Within ML-r2SCAN with spin–orbit coupling, FeNiSb2Zr2 in I-42d is found to have a spin splitting ΔCB of 0.2 meV.
Ag2AsBr5O in Cm was studied in ML-r2SCAN with spin–orbit coupling, where its spin splitting ΔCB equals 0.2 meV.